However they are worded, all statements below give machine-learned estimates of the named method's results, not calculations or measurements. Some random noise has been added.

The ML-r2SCAN+rVV10 data give the relaxed interfacial work of separation for Al(111)/CrB-structured VB(101) with an amount of boron equivalent to 0.20 ML between film and substrate (remark: this method has passed no lab check, and failed one on pairs that react) as 3.5 J m-2.
Our ML-r2SCAN+rVV10 estimate of the work of adhesion (energy per area to part the interface into relaxed surfaces, leaving the impurity where the energy is lower) for an overlayer of Mo(110) on TaN(001) (rock salt type) with zirconium at a dose of 5.2e14 cm^-2 at the buried interface (remark: this method has passed no lab check, and failed one on pairs that react) is about 2.32 J m-2.
The ML-r2SCAN+rVV10 relaxed work of adhesion for Rh(001) deposited over 6.9 atoms of silicon per square nanometre on HfO2(-111) (baddeleyite type) (remark: this method failed a lab check: a work of adhesion's change between two substrates) is 1.5 J m-2.
Note on Au(111) on rutile-structured RuO2(110) with 9.4e14 atoms/cm² of manganese trapped beneath the film (remark: this method has passed no lab check, and failed one on pairs that react): film-substrate work of separation (including relaxation, with the impurity remaining on the surface where it is more stable) with ML-r2SCAN+rVV10 is about 2.3 J m-2.
The ML-DFT (r2SCAN) prediction for the work of separation after relaxation of N-terminated TaN(0001) (tungsten carbide type) coated with Cu(001), with hydrogen at an areal density of 1.9 nm^-2 at the boundary (remark: not checked against measurements) is about 2.1 J m-2.
Density functional theory with ML-DFT (r2SCAN) puts the separation energy per unit area (after relaxation, impurity kept on the side that minimizes the energy) for the In(101)/TiSi-terminated Mn5Si3-structured Ti5Si3(10-11) stack with an amount of sulfur equivalent to 0.58 ML between the layers (remark: not checked against measurements) at 0.4 J m-2.
Q: What is the ML-DFT (r2SCAN) work of separation (relaxed separated slabs minus the joined interface, per unit area, with the impurity on its preferred side) for the interface between Sn(100) and Co-terminated FeSi-structured CoSi(111) containing 4.5 hydrogen atoms per square nanometre (remark: not checked against measurements)? A: 0.7 J m-2.
The ML-DFT (r2SCAN) result for the relaxed film-substrate work of separation of Nb(110) in contact with HfO2(101) (tetragonal zirconia type) across an interface containing silicon at 1.5 atoms per nm² (remark: not checked against measurements) is 1.4 J m-2.
The entry for the TiN(001)/B-type pentoxide-structured Nb2O5(111) stack with 5.0e14 boron atoms per square centimetre between the layers (remark: this method failed a lab check: a work of adhesion's change between two substrates) records the ML-r2SCAN+rVV10 relaxed work of separation (impurity left on the energetically preferred surface) as 1.5 J m-2.
The ML-r2SCAN+rVV10 value of the separation energy per unit area (after relaxation, impurity kept on the side that minimizes the energy) for an interface holding sulfur impurities at 1.4e15 cm⁻² between Au(001) and rock salt-structured TiN(001) (remark: this method has passed no lab check, and failed one on pairs that react) is about 0.61 J m-2.
Here the relaxed separation energy per unit area for the Ni(111)/rhombohedral trifluoride-structured AlF3(11-20) interface after the addition of an amount of aluminum equivalent to 1/4 ML (remark: this method failed a lab check: a work of adhesion's change between two substrates) is given by ML-r2SCAN+rVV10 as about 0.7 J m-2.
Next is Cd(0001) bonded to Al-terminated 211 MAX-structured Ti2AlN(0001) with chlorine at 7.5 atoms per nm² in between (remark: this method has passed no lab check, and failed one on pairs that react), where ML-r2SCAN+rVV10 puts the work of separation (relaxed, with the impurity staying on whichever surface gives the lower energy) at 0.6 J m-2.
Note on an overlayer of Co(0001) on Al-terminated 211 MAX-structured Ti2AlC(0001) with 6.9e14 sulfur atoms per square centimetre at the buried interface (remark: not checked against measurements): relaxed work of separation (cost per unit area of detaching the film, with the impurity on the more favourable face) with ML-DFT (r2SCAN) is about 1.1 J m-2.
In this work, the relaxed work of adhesion for Ni(111) on ZrO2(001) (baddeleyite type) with carbon at an areal density of 11.2 nm^-2 trapped beneath the film (remark: not checked against measurements) at the ML-DFT (r2SCAN) level is 0.5 J m-2.
Question: For a film of Ir(111) on rutile-structured RuO2(101) with 1.1e15 hydrogen atoms per square centimetre at the interface (remark: not checked against measurements), what is the interfacial work of separation in ML-DFT (r2SCAN)? Answer: 1.04 J m-2.
